Approximate values from a learned model for materials that may not exist.

Formula, Space group, Theory, Valence spin splitting coefficient α [eV Å]
GeP2Te4, R-3m, ML-r2SCAN + spin-orbit coupling, 0.0000
RbKMnSe2, Imm2, ML-r2SCAN + spin-orbit coupling, 0.0928
K2LuAgF6, Fm-3m, ML-r2SCAN + spin-orbit coupling, 0.0000
Bi2InS4I, C2/m, ML-r2SCAN + spin-orbit coupling, 0.0000
YNa3Sc2Te6, C2/m, ML-r2SCAN + spin-orbit coupling, 0.0000
BaSe, Pnma, ML-r2SCAN + spin-orbit coupling, 0.0000
Ra3SrN2F2, Cm, ML-r2SCAN + spin-orbit coupling, 0.2138
Zn3InGaN4, C2, ML-r2SCAN + spin-orbit coupling, 0.0820
PdPoBr2, P21/m, ML-r2SCAN + spin-orbit coupling, 0.0000
FrAsH, C2/m, ML-r2SCAN + spin-orbit coupling, 0.0000
O9H20Br5N, I-4, ML-r2SCAN + spin-orbit coupling, 0.1061
Ti4Ge3PbO12, Imma, ML-r2SCAN + spin-orbit coupling, 0.0000
Tl4TeBr2, I-42d, ML-r2SCAN + spin-orbit coupling, 0.1843
RbBaZrNbS6, Pnma, ML-r2SCAN + spin-orbit coupling, 0.0000
LaScN2, R-3m, ML-r2SCAN + spin-orbit coupling, 0.0000
Rb2KInBr6, Fm-3m, ML-r2SCAN + spin-orbit coupling, 0.0000
Sc2(HAsO3)3, P63/m, ML-r2SCAN + spin-orbit coupling, 0.0000
SnIrTe, P21/c, ML-r2SCAN + spin-orbit coupling, 0.0000
C8H12Br2Te, C2/c, ML-r2SCAN + spin-orbit coupling, 0.0000
RbAlGa2SbF11, Cmme, ML-r2SCAN + spin-orbit coupling, 0.0000
La4Br3NO16, P4/mmm, ML-r2SCAN + spin-orbit coupling, 0.0000
DyClF, P4/nmm, ML-r2SCAN + spin-orbit coupling, 0.0000
RbNb(VO4)2, P21, ML-r2SCAN + spin-orbit coupling, 0.0700
LaRb(SO4)2, P-3m1, ML-r2SCAN + spin-orbit coupling, 0.0000
Mg2B2O5, P21/c, ML-r2SCAN + spin-orbit coupling, 0.0000
BaLaAgS3, Cmcm, ML-r2SCAN + spin-orbit coupling, 0.0000
Rb4AsPa3O12, Im-3m, ML-r2SCAN + spin-orbit coupling, 0.0000
KHgBr2F, P21/m, ML-r2SCAN + spin-orbit coupling, 0.0000
Sr2O2(O2), Immm, ML-r2SCAN + spin-orbit coupling, 0.0000
YLi2F5, Pnma, ML-r2SCAN + spin-orbit coupling, 0.0000
La3MgZn2Ga3S9, P-1, ML-r2SCAN + spin-orbit coupling, 0.0000
CsGeF3, R3m, ML-r2SCAN + spin-orbit coupling, 0.1101